ML estimates for possibly hypothetical materials.

Ba2Ga3Al in P-6m2, neutral Ga vacancy, Ga-rich by ML-r²SCAN+rVV10 -> formation energy 1.6 eV
C₆H₄KN₃O₃S in P2₁2₁2₁, neutral O vacancy, in the oxygen-rich limit by ML-r²SCAN -> formation energy 2.0 eV
Ag4ZrS4 in I-42m, neutral Zr vacancy, Zr-rich by ML-r²SCAN+rVV10 -> formation energy 7.2 eV
CaAl₂Te₄ in P4/nbm, neutral Ca vacancy, in the calcium-rich limit by ML-r²SCAN+rVV10 -> formation energy 5.5 eV
Sr₃CrN₃ in P6₃/m, neutral Cr vacancy, in the chromium-rich limit by ML-r²SCAN -> formation energy 4.8 eV
CaPt in Pnma, neutral Pt vacancy, in the platinum-rich limit by ML-r²SCAN -> formation energy 1.5 eV
C₃H₄LiN₇O in P1̄, neutral Li vacancy, in the lithium-rich limit by ML-r²SCAN+rVV10 -> formation energy 5.4 eV
Sr₂CaCu₃O₆ in P6₃, neutral Ca vacancy, in the calcium-rich limit by ML-r²SCAN -> formation energy 7.9 eV
Rb₄MgAg₂P₄ in Cmcm, neutral Ag vacancy, in the silver-rich limit by ML-r²SCAN+rVV10 -> formation energy 1.2 eV
SrAl₁₂ in I4/mmm, neutral Al vacancy, in the aluminum-rich limit by ML-r²SCAN -> formation energy 0.6 eV
Sr₃Mg₃Zn₃In₄Sn₂ in R3m, neutral Sr vacancy, in the strontium-rich limit by ML-r²SCAN -> formation energy 2.4 eV
Pr₂CuB₈O₁₆ in P2₁/c, neutral Cu vacancy, in the copper-rich limit by ML-r²SCAN -> formation energy 3.9 eV
Y₃RuCu₂ in P3̄m1, neutral Cu vacancy, in the copper-rich limit by ML-r²SCAN -> formation energy 0.6 eV
YTa₄Ga₃O₁₆ in Cmc2₁, neutral Y vacancy, in the yttrium-rich limit by ML-r²SCAN+U -> formation energy 14.7 eV
CeGa₂Fe₃Si₃Ni₅ in P3m1, neutral Si vacancy, in the silicon-rich limit by ML-r²SCAN -> formation energy 2.4 eV
Hf5Bi3 in Pnma, neutral Bi vacancy, Bi-rich by ML-r²SCAN -> formation energy 2.3 eV
Mn₄Al₅Fe₄Pd₁₀ in P4/mmm, neutral Al vacancy, in the aluminum-rich limit by ML-r²SCAN -> formation energy 2.5 eV
L12 HfRh₃, neutral Hf vacancy, in the hafnium-rich limit by ML-r²SCAN -> formation energy 5.9 eV
ordered Hg₀.₂₅Cd₀.₇₅S in I4̄2m, neutral S vacancy, in the sulfur-rich limit by ML-r²SCAN+rVV10 -> formation energy 2.1 eV
Be₂Te₃O₈ in C2/c, neutral O vacancy, in the oxygen-rich limit by ML-r²SCAN -> formation energy 3.2 eV
monoclinic metaboric acid (HBO₂), neutral O vacancy, in the oxygen-rich limit by ML-r²SCAN -> formation energy 4.7 eV
BaEr2ZnO5 in Pnma, neutral O vacancy, O-rich by ML-r²SCAN -> formation energy 5.5 eV
EuPdSn in Pnma, neutral Sn vacancy, in the tin-rich limit by ML-r²SCAN -> formation energy 2.3 eV
Pr₃AuO₆ in C2/m, neutral O vacancy, in the oxygen-rich limit by ML-r²SCAN -> formation energy 2.4 eV